{"compound": "a-Ti0.53Si0.17La0.16Nb0.14Ox", "method": "ML-r2SCAN with HSE06's shift", "remark": "a learned potential made the glass; this method failed a lab check", "estimated Tauc gap [eV]": 4.25}
{"compound": "a-Ti0.77Mg0.16B0.07Ox", "method": "ML-r2SCAN with HSE06's shift", "remark": "a learned potential made the glass; this method failed a lab check", "estimated Tauc gap [eV]": 4.09}
{"compound": "a-Te0.81Al0.19Ox", "method": "ML-r2SCAN with HSE06's shift", "remark": "a learned potential made the glass; this method failed a lab check", "estimated Tauc gap [eV]": 3.67}
{"compound": "a-Ti0.49Al0.33Ta0.14Si0.04Ox", "method": "ML-r2SCAN with HSE06's shift", "remark": "a learned potential made the glass; this method failed a lab check", "estimated Tauc gap [eV]": 4.22}
{"compound": "amorphous Sb17Si7Ti57S19", "method": "ML-r2SCAN with HSE06's shift", "remark": "a learned potential made the glass; this method failed a lab check", "estimated Tauc gap [eV]": 2.61}
{"compound": "amorphous Si54Ta40Sr6 oxide", "method": "ML-r2SCAN with HSE06's shift", "remark": "a learned potential made the glass; this method failed a lab check", "estimated Tauc gap [eV]": 5.13}
{"compound": "a-Se0.55S0.37Sb0.08", "method": "ML-r2SCAN with HSE06's shift", "remark": "a learned potential made the glass; this method failed a lab check", "estimated Tauc gap [eV]": 1.56}
{"compound": "a-La0.5P0.36Hf0.14Ox", "method": "ML-r2SCAN with HSE06's shift", "remark": "a learned potential made the glass; this method failed a lab check", "estimated Tauc gap [eV]": 6.14}
{"compound": "amorphous Fe96Ba4 oxide", "method": "ML-r2SCAN with HSE06's shift", "remark": "a learned potential made the glass; this method failed a lab check", "estimated Tauc gap [eV]": 3.79}
{"compound": "a-Ca0.33Sn0.29P0.23Ta0.15Ox", "method": "ML-r2SCAN with HSE06's shift", "remark": "a learned potential made the glass; this method failed a lab check", "estimated Tauc gap [eV]": 4.54}
{"compound": "amorphous Ge25Sb9Si10Te56", "method": "ML-r2SCAN with HSE06's shift", "remark": "a learned potential made the glass; this method failed a lab check", "estimated Tauc gap [eV]": 0.66}
{"compound": "a-Te0.91Ga0.09", "method": "ML-r2SCAN with HSE06's shift", "remark": "a learned potential made the glass; this method failed a lab check", "estimated Tauc gap [eV]": 0.54}
{"compound": "amorphous In28Ag17Ge10Te45", "method": "ML-r2SCAN with HSE06's shift", "remark": "a learned potential made the glass; this method failed a lab check", "estimated Tauc gap [eV]": 0.45}
{"compound": "amorphous Al oxynitride with 66% N", "method": "ML-r2SCAN with HSE06's shift", "remark": "a learned potential made the glass; this method failed a lab check", "estimated Tauc gap [eV]": 3.97}
{"compound": "a-Ge0.4Te0.37Se0.15As0.08", "method": "ML-r2SCAN with HSE06's shift", "remark": "a learned potential made the glass; this method failed a lab check", "estimated Tauc gap [eV]": 0.55}
{"compound": "a-Mg0.68B0.32Ox", "method": "ML-r2SCAN with HSE06's shift", "remark": "a learned potential made the glass; this method failed a lab check", "estimated Tauc gap [eV]": 5.43}
{"compound": "a-Si0.41B0.36Ge0.15Zr0.08Ox", "method": "ML-r2SCAN with HSE06's shift", "remark": "a learned potential made the glass; this method failed a lab check", "estimated Tauc gap [eV]": 6.22}
{"compound": "a-Ti0.47Hf0.31La0.22Ox", "method": "ML-r2SCAN with HSE06's shift", "remark": "a learned potential made the glass; this method failed a lab check", "estimated Tauc gap [eV]": 4.35}
{"compound": "a-Hf0.57Zr0.22Al0.21Ox", "method": "ML-r2SCAN with HSE06's shift", "remark": "a learned potential made the glass; this method failed a lab check", "estimated Tauc gap [eV]": 5.39}
{"compound": "amorphous Ta45Hf39Bi16 oxide", "method": "ML-r2SCAN with HSE06's shift", "remark": "a learned potential made the glass; this method failed a lab check", "estimated Tauc gap [eV]": 4.46}
{"compound": "a-Si0.67Ti0.18Sc0.15Ox", "method": "ML-r2SCAN with HSE06's shift", "remark": "a learned potential made the glass; this method failed a lab check", "estimated Tauc gap [eV]": 4.75}
{"compound": "a-SiZrOx (Si:Zr = 57:43)", "method": "ML-r2SCAN with HSE06's shift", "remark": "a learned potential made the glass; this method failed a lab check", "estimated Tauc gap [eV]": 5.68}
{"compound": "a-Te0.43Ge0.37As0.2", "method": "ML-r2SCAN with HSE06's shift", "remark": "a learned potential made the glass; this method failed a lab check", "estimated Tauc gap [eV]": 0.46}
{"compound": "a-Se0.6P0.21Ga0.1As0.09", "method": "ML-r2SCAN with HSE06's shift", "remark": "a learned potential made the glass; this method failed a lab check", "estimated Tauc gap [eV]": 1.62}
{"compound": "a-Al0.53Hf0.32Ta0.15Ox", "method": "ML-r2SCAN with HSE06's shift", "remark": "a learned potential made the glass; this method failed a lab check", "estimated Tauc gap [eV]": 5.11}
{"compound": "a-P0.61Sb0.25Ge0.14", "method": "ML-r2SCAN with HSE06's shift", "remark": "a learned potential made the glass; this method failed a lab check", "estimated Tauc gap [eV]": 0.71}
{"compound": "a-As0.51Sb0.49", "method": "ML-r2SCAN with HSE06's shift", "remark": "a learned potential made the glass; this method failed a lab check", "estimated Tauc gap [eV]": 0.46}
{"compound": "a-Sc0.87Ba0.13Ox", "method": "ML-r2SCAN with HSE06's shift", "remark": "a learned potential made the glass; this method failed a lab check", "estimated Tauc gap [eV]": 5.30}
{"compound": "amorphous In10Se90", "method": "ML-r2SCAN with HSE06's shift", "remark": "a learned potential made the glass; this method failed a lab check", "estimated Tauc gap [eV]": 1.30}
{"compound": "amorphous Ge38As22Se20Te20", "method": "ML-r2SCAN with HSE06's shift", "remark": "a learned potential made the glass; this method failed a lab check", "estimated Tauc gap [eV]": 0.63}
{"compound": "a-Te0.58Ge0.25As0.17", "method": "ML-r2SCAN with HSE06's shift", "remark": "a learned potential made the glass; this method failed a lab check", "estimated Tauc gap [eV]": 0.62}
{"compound": "a-Al0.56La0.38Ta0.06Ox", "method": "ML-r2SCAN with HSE06's shift", "remark": "a learned potential made the glass; this method failed a lab check", "estimated Tauc gap [eV]": 5.63}